Surrogate-model predictions

Compound	Symmetry	Case	Functional	Remark	Result
AlAs (aluminum arsenide)	-	nearest-neighbor Ta(Al)–V(Al) pair	ML-predicted HSE06	-	binding energy (positive if they attract) (Fermi level at the valence band's top) 0.27 eV
2H-molybdenum disulfide	-	nearest-neighbor Feᵢ–Liᵢ pair	estimated HSE06	shallow levels aren't counted	transition level below conduction band (+3/+2) 1.36 eV
CaF2	Fm-3m	I on F's site next to P on F's site	ML-estimated HSE06	shallow levels aren't counted	transition level below conduction band (+8/+6) 8.68 eV
zincblende SZn	#216	complex of a B dopant on a Zn site and a Te dopant on a S site	ML-estimated HSE06	-	binding energy (positive if they attract) (Fermi level at the conduction band's bottom) 0.72 eV
ZnO (zinc oxide)	-	nearest-neighbor Sn(Zn)–Coᵢ pair	estimated HSE06	shallow levels aren't counted	transition level above valence band (+3/+1) 1.79 eV
wurtzite beryllium oxide	P6₃mc	nearest-neighbor K(Be)–La(Be) pair	ML-estimated HSE06	-	binding energy (positive if they attract) (K_Be(-1) + La_Be(+1) → K_Be–La_Be(0)) 0.97 eV
Ag	Fm-3m	Nb migration by the vacancy mechanism, fcc, on Ag's site, paired with a vacancy of Ag	ML-predicted r2SCAN	-	migration barrier 0.64 eV
monoclinic gallium oxide	-	nearest-neighbor Mo(Ga)–Ti(Ga) pair	ML-estimated HSE06	-	binding energy (positive if they attract) (Fermi level at mid-gap) -0.32 eV
GaN (gallium nitride)	-	nearest-neighbor Cu(Ga)–Sn(Ga) pair	ML-HSE06	-	binding energy (positive if they attract) (Cu_Ga(-2) + Sn_Ga(+1) → Cu_Ga–Sn_Ga(-1)) 0.92 eV
Y2O3	Ia-3	I migration by the interstitial mechanism, bixbyite, charge +1	estimated HSE06	-	migration barrier 1.33 eV
α-SnO	P4/nmm	B on Sn's site next to Cu on Sn's site	ML-predicted HSE06	shallow levels aren't counted	transition level above valence band (+1/0) 0.16 eV
monoclinic zirconia	P2₁/c	nearest-neighbor Ta(Zr)–Te(O) pair	ML-estimated HSE06	shallow levels aren't counted	transition level above valence band (+1/0) 4.4 eV
cubic scandium oxide	Ia3̄	nearest-neighbor Fe(Sc)–Niᵢ pair	estimated HSE06	shallow levels aren't counted	transition level above valence band (0/-1) 3.78 eV
theta-alumina	C2/m	nearest-neighbor Mg(Al)–Liᵢ pair	ML-estimated HSE06	-	binding energy (positive if they attract) (Mg_Al(0) + Li_i(+1) → Mg_Al–Li_i(+1)) 0.3 eV
rutile titanium dioxide	-	diffusion of interstitial Ta, q=+3	estimated HSE06	-	migration barrier 1.8 eV
tetragonal SrTiO3	I4/mcm	Si on O's site next to interstitial Cu	ML-estimated HSE06	-	binding energy (positive if they attract) (Fermi level at the conduction band's bottom) 0.6 eV
InGaZnO₄ (IGZO)	P2/m	nearest-neighbor Sr(In)–V(Ga) pair, compositionally ordered alloy	estimated HSE06	-	binding energy (positive if they attract) (Fermi level at the conduction band's bottom) -0.79 eV
2H-tungsten diselenide	P6₃/mmc	nearest-neighbor Ge(W)–N(Se) pair	ML-predicted HSE06	-	binding energy (positive if they attract) (Fermi level at the conduction band's bottom) -0.85 eV
AlN (aluminum nitride)	-	nearest-neighbor C(N)–Mn(Al) pair	surrogate HSE06	shallow levels aren't counted	transition level above valence band (0/-1) 2.3 eV
rhombohedral lanthanum aluminate	-	nearest-neighbor La(Al)–Zn(La) pair	ML-estimated HSE06	-	binding energy (positive if they attract) (La_Al(0) + Zn_La(-2) → La_Al–Zn_La(-2)) 0.78 eV
rock-salt tantalum carbide	-	diffusion of the Ge(C)-V(C) complex	ML-estimated r2SCAN	-	migration barrier 4.41 eV
CuAu-type In₀.₅Ga₀.₅As	-	nearest-neighbor V(Ga)–V(Ga) pair, compositionally ordered alloy	ML-estimated HSE06	shallow levels aren't counted	transition level above valence band (-1/-2) 0.18 eV
GaAs (gallium arsenide)	-	nearest-neighbor Al(Ga)–Ta(Ga) pair	ML-HSE06	-	binding energy (positive if they attract) (Al_Ga(0) + Ta_Ga(0) → Al_Ga–Ta_Ga(0)) 0.04 eV
Si (silicon)	-	nearest-neighbor Liᵢ–Siᵢ pair	estimated HSE06	-	binding energy (positive if they attract) (Li_i(+1) + Si_i(-1) + e⁻ → Li_i–Si_i(-1)) 1.42 eV
rutile germanium dioxide	-	nearest-neighbor In(Ge)–Zn(Ge) pair	estimated HSE06	-	binding energy (positive if they attract) (In_Ge(0) + Zn_Ge(0) → In_Ge–Zn_Ge(0)) 0.74 eV
GaP (gallium phosphide)	-	nearest-neighbor Cl(P)–Gaᵢ pair	estimated HSE06	shallow levels aren't counted	transition level above valence band (+1/-1) 1.92 eV
InP (indium phosphide)	-	nearest-neighbor In(P)–Liᵢ pair	estimated HSE06	-	binding energy (positive if they attract) (In_P(-2) + Li_i(+1) → In_P–Li_i(-1)) 0.84 eV
β-silicon nitride	-	nearest-neighbor C(Si)–Ga(N) pair	ML-estimated HSE06	-	binding energy (positive if they attract) (C_Si(-1) + Ga_N(-1) → C_Si–Ga_N(-2)) 3.57 eV
Cu₂O (cuprous oxide)	Pn3̄m	P incorporated on the O sublattice adjacent to the vanadium interstitial	ML-predicted HSE06	shallow levels aren't counted	transition level above valence band (+2/+1) 0.14 eV
cubic boron arsenide	F4̄3m	nearest-neighbor Crᵢ–Oᵢ pair	ML-predicted HSE06	-	binding energy (positive if they attract) (Cr_i(+1) + O_i(0) → Cr_i–O_i(+1)) 0.53 eV
alpha-quartz silica	P3₂21	nearest-neighbor Ge(Si)–Li(Si) pair	ML-predicted HSE06	-	binding energy (positive if they attract) (Ge_Si(0) + Li_Si(-3) → Ge_Si–Li_Si(-3)) 0.19 eV
4H-silicon carbide	-	nearest-neighbor Al(Si)–Crᵢ pair	ML-predicted HSE06	-	binding energy (positive if they attract) (Fermi level at the valence band's top) 1.26 eV